Estimated by a model fitted to DFT

We ran ML-estimated r2SCAN+rVV10 on TiGe2 (111)/NbAs (001) and found that its work of separation is 3.49 J/m².
When NiMnSb (100)/CdSnP2 (100) is calculated with ML-estimated r2SCAN+rVV10 (remark: this method failed a lab check: work of separation), the work of separation is 2.25 J/m².
When TaSb2 (001)/CoSi2 (111) is calculated with ML-estimated r2SCAN+rVV10, the work of separation is 2.84 J/m².
We ran ML-estimated r2SCAN+rVV10 on CuGaSe2 (110)/ZnGeP2 (110) and found that its work of separation is 1.55 J/m².
When Cu (100)/SrSe (100) is calculated with ML-estimated r2SCAN+rVV10 (remark: this method failed a lab check: work of separation), the work of separation is 0.91 J/m².
When MnSb (10-10)/Ti5Se4 (110) is calculated with ML-estimated r2SCAN+rVV10, the work of separation is 0.93 J/m².
When HfSi2 (010)/Zr5Ge3 (10-10) is calculated with ML-estimated r2SCAN+rVV10, the work of separation is 4.09 J/m².
When IrO2 (101)/ZrSiS (001) is calculated with ML-estimated r2SCAN+rVV10, the work of separation is 1.18 J/m².
When Au (100)/W2B (101) is calculated with ML-estimated r2SCAN+rVV10, the work of separation is 3.57 J/m².
We ran ML-estimated r2SCAN+rVV10 on AgAlO2 (10-10)/ScF3 (110) and found that its work of separation is 0.68 J/m².
When CoGe2 (111)/MgAu (110) is calculated with ML-estimated r2SCAN+rVV10, the work of separation is 1.8 J/m².
We ran ML-estimated r2SCAN+rVV10 on Nb3B2 (100)/Mo3B2 (100) and found that its work of separation is 7.86 J/m².
When Tm (0001)/FeP2 (010) is calculated with ML-estimated r2SCAN+rVV10 (remark: this method failed a lab check: work of separation), the work of separation is 3.66 J/m².
We ran ML-estimated r2SCAN+rVV10 on La(111) on LaB6(111) (calcium hexaboride structure) (remark: this method has passed no lab check, and failed one on pairs that react) and found that its work of separation is 1.92 J/m².
When MoN (10-10)/HfTe3 (001) is calculated with ML-estimated r2SCAN+rVV10, the work of separation is 1.2 J/m².
When ScSe (100)/Ir (111) is calculated with ML-estimated r2SCAN+rVV10, the work of separation is 2.99 J/m².